| Formula | Symmetry | System | Method | Remark | Result |
|---|---|---|---|---|---|
| CaNi2Ru6Ti4Zn6 | P1, #1 | - | ML-DFT (PBEsol) | - | bulk modulus 159 GPa |
| Au(111)/MgF2(100) interface | - | - | ML-r2SCAN+rVV10 with HSE06 band edges | - | electron barrier 3.25 eV |
| BaCaFP | P4/nmm, #129 | - | ML-r2SCAN meta-GGA | - | hole mass 2.37 m_e |
| Li3Sc3Te8Zr | R-3m, #166 | - | ML-r2SCAN+rVV10 | - | hole mass 0.36 m_e |
| CoLa4Mg2Mn2O13 | P-1, #2 | - | ML-r2SCAN+U | - | shear modulus 83 GPa |
| AsBaCaMgSb | Cmc21, #36 | - | ML-r2SCAN+rVV10 | - | estimated band gap 1.02 eV |
| junction between LaAlxY1−xO3 (x = 0.75) and LaAlxIn1−xO3 (x = 0.5) on a (001) SrTiO3 substrate | - | - | an ML model of a dielectric-dependent hybrid with spin–orbit coupling | this method failed a lab check | electron barrier from the first layer into the second 0.06 eV |
| RhSiTe | Pbca | - | ML-r2SCAN+rVV10 | - | formation energy -0.59 eV per atom |
| Ba2F18Ni7 | P-1, #2 | - | ML-r2SCAN+U | - | shear modulus 37.7 GPa |
| Pt3Sn gate on a-Al2O3 | - | - | ML-r2SCAN meta-GGA | a learned potential made the glass | unrelaxed work of separation 0.91 J/m² |
| junction between GaAs1−xPx (x = 0.125) and AlP on a (001) GaAs substrate | - | - | ML-HSE06 with spin–orbit coupling | this method failed a lab check | electron barrier from the first layer into the second -0.41 eV |
| NbNi6Sb | Pm-3m, #221 | - | ML-r2SCAN meta-GGA | - | shear modulus 75 GPa |
| a-Al0.6La0.4O0.91N0.39/Ga2AsP interface | - | - | ML-r2SCAN with hybrid band edges | a learned potential made the glass; this method failed a lab check | electron barrier 1.33 eV |
| stannite CdCu2SnTe4 | - | substitutional Sb on the Sn site (SbSn), growth conditions most conducive to defect formation | ML-r2SCAN+rVV10 with HSE06 band edges | further charges may be stable | formation energy with Fermi level in mid gap 0.73 eV |
| ordered Mg0.5Zn0.5MnO3 | R3, #146 | - | ML-r2SCAN+U+rVV10 | - | formation energy -2.08 eV per atom |
| P-3m1 MgCl2(0001) on P-6m2 NbN(10-11) | - | - | ML-r2SCAN+rVV10 | this method failed a lab check | work of separation 0.66 J/m² |